{"compound": "InAl7As8", "space_group": "F-43m", "system": "neutral arsenic-site vacancy (V_As), As-rich", "method": "ML-r²SCAN", "defect formation energy (no ionic relaxation) [eV]": 4.5}
{"compound": "W2SeS3", "space_group": "P3m1", "system": "neutral tungsten-site vacancy (V_W), W-rich", "method": "ML-r2SCAN+rVV10", "defect formation energy (no ionic relaxation) [eV]": 7}
{"compound": "Zr3Co8Cu", "space_group": "R3m", "system": "neutral zirconium-site vacancy (V_Zr), Zr-rich", "method": "ML-r²SCAN", "defect formation energy (no ionic relaxation) [eV]": 3.1}
{"compound": "YRhTeO6", "space_group": "P-31c", "system": "neutral tellurium-site vacancy (V_Te), Te-rich", "method": "ML-r²SCAN", "defect formation energy (no ionic relaxation) [eV]": 12}
{"compound": "Y2Sr2O5", "space_group": "P2221", "system": "neutral O vacancy, O-rich", "method": "ML-r²SCAN", "defect formation energy (no ionic relaxation) [eV]": 7}
{"compound": "Nb2GeB", "space_group": "Fmm2", "system": "neutral Ge vacancy, Ge-rich", "method": "ML-r²SCAN", "defect formation energy (no ionic relaxation) [eV]": 2.7}
{"compound": "Ag8Si", "space_group": "P-4m2", "system": "neutral Ag vacancy, Ag-rich", "method": "ML-r²SCAN", "defect formation energy (no ionic relaxation) [eV]": 0.7}
{"compound": "La2Hf3Te2", "space_group": "I4/mmm", "system": "neutral tellurium-site vacancy (V_Te), Te-rich", "method": "ML-r²SCAN", "defect formation energy (no ionic relaxation) [eV]": 4.2}